Estimated by a model fitted to DFT

scandium tantalate (010) (P2/c) with a rubidium iodide (110) (Fm-3m) overlayer; ML-r²SCAN+rVV10; ideal work of separation 0.45 J m-2
Pd<sub>3</sub>Sn(100) (Pm-3m) with a titanium trialuminide (001) (I4/mmm) overlayer; ML-r²SCAN+rVV10; ideal work of separation 5.3 J m-2
P63mc AlN(10-10) on P4/nmm TmOI(001); ML-r²SCAN+rVV10; ideal work of separation 0.33 J m-2
Ba<sub>2</sub>Bi<sub>2</sub>O<sub>5</sub>(100) (P2<sub>1</sub>/c) with a tantalum iridium telluride (001) (Pmn2<sub>1</sub>) overlayer; ML-r²SCAN+rVV10 (remark: this method failed a lab check: work of separation); ideal work of separation 0.31 J m-2
hafnium(10-11) (P6<sub>3</sub>/mmc) with a TbZn(110) (Pm-3m) overlayer; ML-r²SCAN+rVV10; ideal work of separation 2.78 J m-2
Ni<sub>2</sub>In<sub>3</sub>(0001) (P-3m1) with an yttrium dihydride (111) (Fm-3m) overlayer; ML-r²SCAN+rVV10; ideal work of separation 1.54 J m-2
Cu3Au(111) on SiO2(001) (α-cristobalite structure); ML-r²SCAN+rVV10 (remark: this method failed a lab check: a work of adhesion's change between two substrates); ideal work of separation 1.54 J m-2
TaVO<sub>5</sub>(101) (Pnma) with an aluminum(100) (Fm-3m) overlayer; ML-r²SCAN+rVV10 (remark: this method failed a lab check: work of separation); ideal work of separation 1.09 J m-2